Machine-learning estimates, not calculations

Task: estimate the ML-predicted hybrid DFT (HSE06) result for a defect pair of substitutional B on the Si site and the Ni interstitial in 4H-carborundum (remark: shallow levels aren't counted).
Answer: (0/-) charge transition level above the VBM 1.89 eV

Task: estimate the surrogate hybrid DFT (HSE06) result for a defect pair of substitutional Al on the Sn site and the Mn interstitial in cassiterite (tin(IV) oxide) (remark: shallow levels aren't counted).
Answer: (+/0) charge transition level above the VBM 2.68 eV

Q: What does ML-hybrid DFT (HSE06) give for a defect pair of substitutional Li on the Si site and the Na interstitial in beta-trisilicon tetranitride (P63/m, hexagonal)?
A: The association energy for Li(Si)^{0} + Na(i)^{+} → (Li(Si)-Na(i))^{+} (positive means attraction) is 0.84 eV.

Task: estimate the estimated hybrid DFT (HSE06) result for a defect pair of substitutional In on the Hf site and substitutional Ti on the Hf site in ordered Hf0.5Zr0.5O2 (Pc, monoclinic) (ordered alloy).
Answer: association energy for Fermi level at the conduction band minimum (positive means attraction) -0.24 eV

Q: What does ML-hybrid DFT (HSE06) give for C on O's site next to Sn on Zr's site in monoclinic ZrO2 (P21/c) (remark: shallow levels aren't counted)?
A: The (6+/4+) charge transition level above the VBM is 1.97 eV.

Q: What does estimated hybrid DFT (HSE06) give for a defect pair of a Be substitutional and the K interstitial in C (carbon) (Fd-3m, cubic)?
A: The association energy for Be(C)^{-} + K(i)^{+} → (Be(C)-K(i))^{0} (positive means attraction) is 2.4 eV.

Q: What does surrogate DFT (r2SCAN) give for Nb diffusing interstitially in LiTaO3 (lithium metatantalate) (R3c, rhombohedral) (rhombohedral, +5 charge state)?
A: The migration barrier is 3.89 eV.

Q: What does surrogate hybrid DFT (HSE06) give for a defect pair of substitutional Y on the In site and the H interstitial in bixbyite indium sesquioxide?
A: The association energy for Y(In)^{0} + H(i)^{+} → (Y(In)-H(i))^{+} (positive means attraction) is 0.1 eV.

Q: What does ML-predicted hybrid DFT (HSE06) give for Be on Ge's site next to Ni on Ge's site in rutile GeO2 (P42/mnm) (remark: shallow levels aren't counted)?
A: The (2-/3-) charge transition level below the CBM is 1.42 eV.

Task: estimate the ML-predicted hybrid DFT (HSE06) result for a defect pair of the N interstitial and the Ni interstitial in diamond cubic elemental silicon.
Answer: association energy for neutral defects (positive means attraction) 0.76 eV

Q: What does ML-hybrid DFT (HSE06) give for a defect pair of substitutional C on the Ga site and substitutional Na on the Ga site in wurtzite gallium mononitride?
A: The association energy for Fermi level at the conduction band minimum (positive means attraction) is 1.67 eV.

Task: estimate the ML-predicted hybrid DFT (HSE06) result for a defect pair of substitutional Be on the B site and substitutional F on the N site in h-boron nitride (P63/mmc, hexagonal) (remark: shallow levels aren't counted).
Answer: (+/0) charge transition level below the CBM 1.77 eV

Task: estimate the ML-estimated hybrid DFT (HSE06) result for a defect pair of the C interstitial and the Cl interstitial in alpha-aluminium oxide (R-3c, rhombohedral).
Answer: association energy for C(i)^{4+} + Cl(i)^{+} → (C(i)-Cl(i))^{5+} (positive means attraction) -0.86 eV

Task: estimate the surrogate DFT (r2SCAN) result for Cl diffusing interstitially in Y2O3 (yttrium(III) oxide) (Ia-3, cubic) (bixbyite, +1 charge state).
Answer: migration barrier 1.58 eV

Task: estimate the surrogate hybrid DFT (HSE06) result for a defect pair of substitutional P on the O site and substitutional Ta on the La site in A-lanthanum(III) oxide.
Answer: association energy for P(O)^{-} + Ta(La)^{0} → (P(O)-Ta(La))^{-} (positive means attraction) 1.09 eV

Task: estimate the ML-predicted hybrid DFT (HSE06) result for a defect pair of substitutional Ga on the B site and substitutional Hf on the B site in cubic boron monoarsenide.
Answer: association energy for Ga(B)^{0} + Hf(B)^{+} → (Ga(B)-Hf(B))^{+} (positive means attraction) -0.06 eV

Task: estimate the estimated hybrid DFT (HSE06) result for a vacancy of Al next to interstitial Li in wurtzite AlN (P63mc).
Answer: association energy for Vac(Al)^{-} + Li(i)^{+} → (Vac(Al)-Li(i))^{0} (positive means attraction) 2.45 eV

Task: estimate the estimated hybrid DFT (HSE06) result for Sr on In's site next to interstitial Ni in zinc-blende InP (F-43m) (remark: shallow levels aren't counted).
Answer: (0/-) charge transition level below the CBM 0.6 eV

Q: What does ML-predicted DFT (r2SCAN) give for N diffusing interstitially in ZnO (zinc monoxide) (P63mc, hexagonal) (wurtzite, +3 charge state)?
A: The migration barrier is 1.33 eV.

Task: estimate the estimated DFT (r2SCAN) result for S migration by the vacancy mechanism in ZnTe (F-43m) (zinc-blende, on Te's site, paired with a vacancy of Te, charge 0).
Answer: migration barrier 1.98 eV

Q: What does estimated hybrid DFT (HSE06) give for As on In's site next to Y on Zn's site in InGaZnO4 (P2/m) (an ordered alloy)?
A: The association energy for As(In)^{2+} + Y(Zn)^{+} → (As(In)-Y(Zn))^{3+} (positive means attraction) is -0.34 eV.

Task: estimate the surrogate hybrid DFT (HSE06) result for a defect pair of substitutional Nb on the Mg site and substitutional Sb on the Mg site in periclase (magnesium monoxide) (remark: shallow levels aren't counted).
Answer: (4+/3+) charge transition level above the VBM 2.18 eV

Q: What does ML-predicted hybrid DFT (HSE06) give for a defect pair of substitutional Ca on the Si site and substitutional Ga on the Si site in alpha-quartz silicon(IV) oxide (remark: shallow levels aren't counted)?
A: The (0/-) charge transition level above the VBM is 2.31 eV.

Task: estimate the estimated hybrid DFT (HSE06) result for Pd diffusing interstitially in YF3 (yttrium(III) fluoride) (Pnma, orthorhombic) (orthorhombic, +2 charge state).
Answer: migration barrier 1.87 eV